LaSrNi4Ga2 (space group P-6m2) by ML-r2SCAN → E_form -0.4 eV/atom
Mg3HgPt2O8 (space group R3c), pair of Mg_Hg and Hg_Mg antisite defects, charge: 0 by ML-r2SCAN → energy cost of swapping two nearby atoms -0.1 eV
GdHI2 (space group P63/mmc) by ML-r²SCAN+rVV10 → average LTC at 300 K excluding isotope scattering, from r2SCAN Boltzmann transport calculations 6 W/m·K
DyGaPt (space group P63/mmc), (0001) surface by ML-r2SCAN → surface energy γ 1.4 J m⁻²
Y4Rh2Zn (space group C2) by ML-r2SCAN → estimated E_g 0.0 eV
C30H10Nd4O26 (space group P-1) by ML-r²SCAN+rVV10 → hole effective mass m_p* 10 m₀
NaYMnWO6 (space group P21) by ML-r2SCAN → estimated E_g 1.8 eV
Ca3AlP3 (space group Pnma) by ML-r2SCAN (remark: without LO-TO splitting) → ω_max(Γ) 407 1/cm
Y5Pt3 (space group P63/mcm) by ML-r²SCAN+rVV10 → estimated E_g 0.0 eV
palladium diantimonide (111) [Pa-3] contact to Ga2AsP(001) [P-4m2] [zincblende (100)] by ML-r²SCAN+rVV10 with HSE06 band edges (remark: this method failed a lab check) → Schottky barrier Φ_n 1.2 eV
Ca2Hf2AlGa3O12 (space group P1) by ML-r2SCAN → E_form -3.0 eV/atom
Tl3LaO3 (space group P63/m) by ML-DD-RSH-CAM with spin-orbit coupling → estimated E_g 2.0 eV
crystalline zirconium trialuminide/a-Al2O3 gate stack, with 7 interfacial O atoms per nm² by ML-r2SCAN (remark: a learned potential made the glass) → unrelaxed work of adhesion 2.3 J m⁻²
bilayer GeO2 by ML-r²SCAN+rVV10 (remark: this method failed a lab check) → interfacial work of separation 0.40 J m⁻²
MgZnSn8Se7S3 (space group P1), (100) surface plane by ML-r²SCAN+D4 → surface energy γ 0.3 J m⁻²
La3ScSe6 (space group Cmc21), selenium antisite on the scandium site (Se_Sc), under the most favorable growth conditions for the defect by ML-r²SCAN+rVV10 with HSE06 band edges (remark: further charges may be stable) → energy of defect formation with the Fermi level at the gap centre 1.1 eV